Q: What does ML-r2SCAN and HSE06 give for calcium fluorotitanate (space group R-3)?
A: The electronic dielectric constant is 2.1.

Q: What does ML-DFT (r2SCAN) give for non-crystalline tantalum silicon titanium lanthanum oxide (Si/(Ta+Si+Ti+La) = 0.27, Ti/(Ta+Si+Ti+La) = 0.08, La/(Ta+Si+Ti+La) = 0.07) (remark: a learned potential made the glass)?
A: The static k value is 14.

Q: What does ML-HSE06 + SOC give for the interface of Ge<sub>1−x</sub>Sn<sub>x</sub> (x = 0.125) with In<sub>x</sub>Ga<sub>1−x</sub>P (x = 0.375), pseudomorphic on Ge(001) (remark: this method failed a lab check)?
A: The conduction band offset ΔE<sub>c</sub> (positive if lower in Ge<sub>0.875</sub>Sn<sub>0.125</sub>) is 0.3 eV.

Task: estimate the ML-DFT (r2SCAN) result for Ca<sub>2</sub>O<sub>9</sub>SrZn<sub>6</sub> (space group Pnma).
Answer: shear modulus μ 45 GPa

Task: estimate the ML-DFT (r2SCAN) result for Ba3AuSb2 (space group Pnma).
Answer: ΔH<sub>f</sub> -1.1 eV atom⁻¹

Task: estimate the ML-HSE06 + SOC result for the interface of Si<sub>1−x</sub>Ge<sub>x</sub> (x = 0.90625) with Si<sub>1−x</sub>Ge<sub>x</sub> (x = 0.34375), pseudomorphic on GaAs(001) (remark: this method failed a lab check).
Answer: conduction band offset ΔE<sub>c</sub> (positive if lower in Si<sub>0.09375</sub>Ge<sub>0.90625</sub>) -0.4 eV

Task: estimate the ML-hybrid DFT (HSE06) result for As<sub>4</sub>Co<sub>4</sub>Pd<sub>2</sub>Ti (space group Pm).
Answer: estimated energy gap 0.0 eV

Q: What does ML-DFT (r2SCAN) give for a Cs<sub>2</sub>Rb<sub>2</sub>Se(10-11) slab (space group R-3m)?
A: The surface energy σ is 0.1 J m⁻².

Task: estimate the ML-HSE06 + SOC result for the interface of silicon with Si<sub>0.5</sub>Ge<sub>0.4375</sub>Sn<sub>0.0625</sub>, pseudomorphic on Ge(110) (remark: this method failed a lab check).
Answer: valence band offset ΔE<sub>v</sub> (positive if lower in Si<sub>0.5</sub>Ge<sub>0.4375</sub>Sn<sub>0.0625</sub>) -0.3 eV

Task: estimate the ML-r2SCAN+rVV10 result for Br<sub>4</sub>F<sub>2</sub>K<sub>2</sub>Pd (space group C2/m).
Answer: effective mass of a hole (m*<sub>h</sub>) 1.1 mₑ

Task: estimate the ML-r2SCAN and r2SCAN+rVV10 result for GaLuMgSe<sub>3</sub>Te (space group P1).
Answer: electronic dielectric constant 6.3

Task: estimate the ML-DFT (r2SCAN) result for In4Ir3Sn (space group Pc).
Answer: ΔH<sub>f</sub> -0.2 eV atom⁻¹

Q: What does ML-r2SCAN+rVV10 give for Br<sub>2</sub>OPt (space group P-1)?
A: The directionally averaged lattice thermal conductivity κ<sub>l</sub> at 300 K for a monoisotopic composition (Peierls–Boltzmann equation, r2SCAN) is 8 W m⁻¹ K⁻¹.

Q: What does ML-DFT (r2SCAN) give for a lanthanum dititanate(1 1 0) slab (space group Fd-3m)?
A: The ionization potential (IP) is 5.6 eV.

Task: estimate the ML-hybrid DFT (HSE06) result for Ho<sub>2</sub>MgO<sub>6</sub>Ti (space group P2<sub>1</sub>/c) (remark: 4f levels left out).
Answer: estimated energy gap 5.1 eV

Q: What does ML-DFT (r2SCAN) give for a Hf<sub>3</sub>N<sub>8</sub>Sc<sub>4</sub>(01-12) slab (space group R-3m)?
A: The surface energy σ is 1.4 J m⁻².

Q: What does ML-DFT (r2SCAN) give for AlHf<sub>2</sub>Y (space group C2/c)?
A: The estimated energy gap is 0.0 eV.

Q: What does ML-r2SCAN+rVV10 with HSE06 band edges give for a S-site vacancy (VS) in GeIn<sub>2</sub>S<sub>4</sub> (space group Pnma) (at the chemical potential limit most favorable to the defect) (remark: further charges may be stable)?
A: The E<sub>form</sub> (E<sub>F</sub> at midgap) is 1.2 eV.

Q: What does ML-r2SCAN+rVV10 give for AlGa<sub>3</sub>Ge<sub>2</sub>Na<sub>2</sub>Te<sub>6</sub> (space group I-4)?
A: The electron effective mass is 0.3 mₑ.

Q: What does ML-DFT (r2SCAN) give for Ge<sub>3</sub>NpY<sub>3</sub> (space group R3c)?
A: The shear modulus μ is 45 GPa.

Task: estimate the ML-DFT (r2SCAN) result for F<sub>6</sub>GdLa (space group P4<sub>2</sub>/m).
Answer: electron effective mass 48 mₑ

Task: estimate the ML-DFT (r2SCAN) result for a neutral Ir-site vacancy (VIr) in Al<sub>7</sub>Gd<sub>14</sub>Ir<sub>21</sub>Mo<sub>3</sub>W (space group R-3m) (Ir-rich regime).
Answer: formation energy E<sub>f</sub> 1.8 eV

Task: estimate the ML-DFT (r2SCAN) result for Sc<sub>4</sub>Si<sub>4</sub>V<sub>3</sub>Zr (space group Fmm2).
Answer: bulk modulus B 108 GPa

Task: estimate the ML-DFT (r2SCAN) result for a Mg<sub>3</sub>Ni<sub>4</sub>O<sub>13</sub>W(0 0 1) slab (space group C2/m).
Answer: ionization potential (IP) 6.2 eV

Q: What does ML-r2SCAN+rVV10 with HSE06 band edges give for 1L-PtSe<sub>2</sub> on a nickel disilicide (111) electrode (remark: this method failed a lab check)?
A: The n-type SBH is 0.8 eV.

Task: estimate the ML-HSE06 on a learned potential's paths result for O vacancy (V<sub>O</sub>) diffusion in Ge<sub>2</sub>O<sub>7</sub>Sr<sub>3</sub> (space group Cmcm) (ion charge: -2, path: the easiest).
Answer: migration barrier 0.6 eV

Task: estimate the ML-DFT (r2SCAN) result for MnPd<sub>9</sub>Te<sub>2</sub> (space group P4/mmm).
Answer: plasma frequency 2.9 eV

Q: What does ML-DFT (r2SCAN) give for AlCaZn<sub>11</sub> (space group C2/m)?
A: The bulk modulus B is 82 GPa.

Task: estimate the ML-DFT (r2SCAN) result for Au<sub>2</sub>Na<sub>6</sub>O (space group Fm-3m).
Answer: average linear thermal expansion coefficient at 300 K 33 ppm/K

Q: What does ML-r2SCAN+U give for FeMo<sub>2</sub>O<sub>4</sub> (space group I4<sub>1</sub>/amd) (remark: without LO-TO splitting)?
A: The highest phonon wavenumber at q = 0 (without LO–TO splitting) is 638 cm⁻¹.

Task: estimate the ML-r2SCAN with HSE06's shift result for non-crystalline Si–As–S (39 at.% Si, 34 at.% As and 27 at.% S) (remark: a learned potential made the glass; this method failed a lab check).
Answer: estimated E<sub>Tauc</sub> 1.7 eV

Q: What does ML-DFT (r2SCAN) give for Zr0.56Sr0.44O1.154N0.271 glass (remark: a learned potential made the glass)?
A: The static k value is 18.